The numbers that follow are not calculations or measurements: all are machine-learned estimates of what the specified method would give. Some random noise has been added.

For a single Hf interstitial at an interface site in the Ti5Si3/Ge(001) stack (remark: an idealized interface), the ML-estimated r2SCAN interface segregation energy (lowest-energy interface site minus semiconductor bulk site) is -2.5 eV.
Within the ML-estimated r2SCAN approximation, the segregation energy (dopant energy at the best interface site minus that inside the semiconductor) for Be substituting for Si at the junction of amorphous HfO2 and Si3Ge(001) (remark: an idealized interface; a learned potential made the glass) takes the value -0.9 eV.
As for a substitutional Te atom where Mg (hcp) meets SiGe(110) (remark: an idealized interface), the minimum segregation energy (interface minus semiconductor interior, at the most favourable site) with ML-estimated r2SCAN comes out at about -2.3 eV.
Method: ML-estimated r2SCAN; property: energy of segregation (dopant at the optimal interface site minus dopant in the semiconductor); structure: interstitial Mn at the buried interface of Mo-covered Si(001) (remark: an idealized interface); value: about -1.9 eV.
The predicted energy of segregation (dopant at the optimal interface site minus dopant in the semiconductor) for a single Zn atom replacing Si at the buried interface of amorphous Al2O3-covered Si3Ge(001) (remark: an idealized interface; a learned potential made the glass), using ML-estimated r2SCAN, is -0.1 eV.
As for Gd3Si5 on Ge(001) with the Sb-on-Ge substitution at the interface (remark: an idealized interface), the interface segregation energy (lowest-energy interface site minus semiconductor bulk site) with ML-estimated r2SCAN comes out at about -1.65 eV.
Estimated dopant segregation energy for an interface between V5Si3 (relaxed from COD 1539602) and Ge(001) containing a substitutional Ga atom (remark: an idealized interface) (ML-estimated r2SCAN): about -0.40 eV.
The ML-estimated r2SCAN segregation energy for a substitutional Mg atom at the interface of Si(001) with an overlayer of Sr (remark: an idealized interface) is -2.6 eV.
With ML-estimated r2SCAN, the best-site segregation energy for the S_Si substitutional defect at the boundary between Si(110) and a film of Yb (remark: an idealized interface) is -2.8 eV.
For a substitutional Se atom at the interface that SiGe(110) forms with Fe3Si (remark: an idealized interface), the interfacial dopant segregation energy expected from ML-estimated r2SCAN is -2.27 eV.
For the segregation energy (best interface site versus semiconductor bulk, negative values favour pile-up) for Sn on a host lattice site at the interface that Ge(111) forms with Pt (remark: an idealized interface), the ML-estimated r2SCAN value is about -0.8 eV.
If you need the segregation energy (best interface site versus semiconductor bulk, negative values favour pile-up) for a single C atom replacing Si at the Si(001) face beneath a layer of YIr (remark: an idealized interface), ML-estimated r2SCAN gives about -0.4 eV.
For Mg at a site normally held by Si at the plane of contact between Ag and SiGe(001) (remark: an idealized interface), the solute segregation energy (energy with the dopant at its preferred interface site less that with it in the semiconductor) expected from ML-estimated r2SCAN is -1.1 eV.
This section concerns the As-on-Si substitution placed at the Ru-on-Si(110) interface (remark: an idealized interface), whose bulk-to-interface segregation energy in ML-estimated r2SCAN is -0.6 eV.
[ML-estimated r2SCAN] The bulk-to-interface transfer energy (dopant energy at the best interface site minus that in the semiconductor) for the Ru2Si (Co2Si type)/SiGe(110) interface with Ru at an interstitial site (remark: an idealized interface) is about -2.3 eV.
